Estimated by a model fitted to DFT

crystal & method & remark & work of separation [J/m²] \\
\hline
Fm-3m ZrB12(100) on Pm-3m YZn(110) & surrogate r2SCAN+rVV10 & - & 3.57 \\
antiperovskite Ti$_3$AlN (100)/orthorhombic Sb$_2$Se$_3$ (101) interface & surrogate r2SCAN+rVV10 & this method failed a lab check: work of separation & 1.57 \\
orthorhombic SrNbO$_3$ (010)/orthorhombic KNbO$_3$ (100) interface & surrogate r2SCAN+rVV10 & this method failed a lab check: work of separation & 1.3 \\
C15 HfMo$_2$ (110)/fergusonite GdNbO$_4$ (010) interface & surrogate r2SCAN+rVV10 & this method failed a lab check: work of separation & 2.05 \\
P4/mbm Nb3B2(100) on P-62m Pd2Ge(10-10) & surrogate r2SCAN+rVV10 & - & 3.6 \\
Cu(111) on YSi(010) (CrB structure) & surrogate r2SCAN+rVV10 & this method has passed no lab check, and failed one on pairs that react & 2.33 \\
Pb(001) on ZnF2(110) (rutile structure) & surrogate r2SCAN+rVV10 & this method failed a lab check: a work of adhesion's change between two substrates & 0.44 \\
cubic CsCl (110)/cubic SrZrO$_3$ (110) interface & surrogate r2SCAN+rVV10 & - & 0.81 \\
hexagonal Mg (10-10)/rhombohedral CaSnF$_6$ (11-20) interface & surrogate r2SCAN+rVV10 & this method failed a lab check: work of separation & 2.45 \\
P4/mmm FePt(001) on Pm-3m ThTe(110) & surrogate r2SCAN+rVV10 & - & 3.4 \\
Ce (111) on top of molybdenum disilicide-type MoSi$_2$ (110) & surrogate r2SCAN+rVV10 & this method has passed no lab check, and failed one on pairs that react & 2.93 \\
rhombohedral Zr$_3$O (10-11)/cubic InP (110) interface & surrogate r2SCAN+rVV10 & this method failed a lab check: work of separation & 2.47 \\
rhombohedral Ni$_3$S$_2$ (10-11)/orthorhombic Mo$_2$C (101) interface & surrogate r2SCAN+rVV10 & - & 2.63 \\
β-K$_2$SO$_4$ (100)/orthorhombic Sr$_2$Ge (010) interface & surrogate r2SCAN+rVV10 & - & 0.66 \\
tetragonal CuAlSe$_2$ (103)/tetragonal AgGaS$_2$ (103) interface & surrogate r2SCAN+rVV10 & - & 1.73 \\
P-3m1 MgBe2N2(0001) on Fm-3m BaF2(111) & surrogate r2SCAN+rVV10 & - & 0.47 \\
rock-salt ErAs (100)/η′-Cu$_6$Sn$_5$ (100) interface & surrogate r2SCAN+rVV10 & - & 1.19 \\
rhombohedral SrSn$_2$As$_2$ (0001)/monoclinic Ni$_3$Sn$_4$ (001) interface & surrogate r2SCAN+rVV10 & - & 0.95 \\
cubic VH$_2$ (110)/β-W (110) interface & surrogate r2SCAN+rVV10 & - & 4.68 \\
hcp Lu (10-10)/cubic Ge (111) interface & surrogate r2SCAN+rVV10 & this method failed a lab check: work of separation & 2.87 \\
cubic BaS (100)/trirutile ZnSb$_2$O$_6$ (100) interface & surrogate r2SCAN+rVV10 & - & 0.97 \\
chalcopyrite AgGaTe$_2$ (110)/hexagonal NaO (10-10) interface & surrogate r2SCAN+rVV10 & - & 0.99 \\
tetragonal WSi$_2$ (001)/pyrochlore Bi$_2$Ru$_2$O$_7$ (100) interface & surrogate r2SCAN+rVV10 & - & 2.56 \\
fcc Al (110)/η′-Cu$_6$Sn$_5$ (001) interface & surrogate r2SCAN+rVV10 & - & 1.91 \\
tetragonal Ta$_2$Si (112)/orthorhombic V$_6$Si$_5$ (110) interface & surrogate r2SCAN+rVV10 & - & 4.34 \\
cubic BaSnO$_3$ (100)/cubic GaP (110) interface & surrogate r2SCAN+rVV10 & - & 1.23 \\
hexagonal Pt$_2$Si$_3$ (0001)/cubic CoAl (110) interface & surrogate r2SCAN+rVV10 & - & 3.16 \\
monoclinic NbSe$_3$ (10-1)/trigonal SiTe$_2$ (10-10) interface & surrogate r2SCAN+rVV10 & - & 0.22 \\
C2/m TaSb2(20-1) on Cmce BaSiN2(010) & surrogate r2SCAN+rVV10 & this method failed a lab check: work of separation & 0.69 \\
F-43m GaSb(110) on Fm-3m SnTe(110) & surrogate r2SCAN+rVV10 & - & 0.77 \\
Fm-3m Pd(100) on I4mm Pb2ZrTiO6(110) [perovskite (100)] & surrogate r2SCAN+rVV10 & this method failed a lab check: work of separation & 1.44 \\
fcc Rh (100)/tetragonal Hf$_2$Si (001) interface & surrogate r2SCAN+rVV10 & - & 5.87 \\